Estimates from a network trained on simulations for known or invented materials (not calculations).

crystal	symmetry	system	theory	remark	result
Ba6PdS5	C2/m	-	ML-r2SCAN	-	r2SCAN-BTE orientationally averaged lattice thermal conductivity at 300 K in the isotopically pure limit 3.9 W/(m K)
Zr4CuN2	I4/mmm	-	ML-r2SCAN	-	enthalpy of formation -1.15 eV per atom
amorphous Ga16Se84	-	-	ML-r²SCAN+D3	a learned potential made the glass	predicted energy gap excluding band tails 1.31 eV
BL WS2	-	-	ML-r²SCAN+rVV10	this method failed a lab check	ideal work of separation 0.344 J/m2
Pd5GeSb(11-20) surface	P63	-	ML-r2SCAN	-	surface energy γ 1.22 J/m2
a-SiO2/a-HfO2 interface with Ag–Be oxide interlayer (cation ratio 50:50)	-	-	ML-r2SCAN	a learned potential made the glass; this method failed a lab check; the HfO2 is largely crystalline	threshold voltage shift -0.625 V
R-3 ZnPdF6(01-12) on P-3m1 CaMg2N2(10-11)	-	-	ML-r²SCAN+rVV10 with HSE06 band edges	-	Ev(film) - Ev(substrate) -2.65 eV
Sr8Mg12S15O5	P-1	Sr-site Cr (CrSr)	ML-r²SCAN+rVV10 with HSE06 band edges	further charges may be stable	acceptor ionization energy (−/0) 3.22 eV
a-As0.18Te0.45Se0.37	-	-	ML-r²SCAN+rVV10	a learned potential made the glass	formation energy relative to the pure elements 0.07 eV per atom
Ge0.65625Si0.34375/Ge0.25Si0.75 heterojunction, (001) orientation, at the in-plane lattice constant of Si0.25Ge0.75	-	-	ML-HSE06 with spin–orbit coupling	this method failed a lab check	Ev(first layer) - Ev(second layer) 0.21 eV
Cs2CdGe2I5Br2	P2	-	ML-r²SCAN+rVV10	-	effective mass of electrons 0.34 m₀
Fm-3m KCl(100) on Cmcm InI(001), fit 3	-	-	ML-r²SCAN+rVV10 with HSE06 band edges	-	Ev(film) - Ev(substrate) -2.84 eV